Estimates for ideal, clean interfaces

Q: What does estimated r2SCAN+rVV10 give for orthorhombic TaNi3(010) with a rutile IrO2(101) overlayer?
A: The work of separation W_sep is 4.55 J/m2.

Q: What does estimated r2SCAN+rVV10 give for the interface between TiN(001) and tetragonal zirconia-structured ZrO2(001) (remark: this method failed a lab check: a work of adhesion's change between two substrates)?
A: The work of separation W_sep is 1.02 J/m2.

Q: What does estimated r2SCAN+rVV10 give for Fm-3m TiN(100) on I4/mcm Co2B(101)?
A: The work of separation W_sep is 2.43 J/m2.

Task: estimate the estimated r2SCAN+rVV10 result for hexagonal WC(10-10) with a cubic Laves phase HfMo2(111) overlayer.
Answer: work of separation W_sep 5.57 J/m2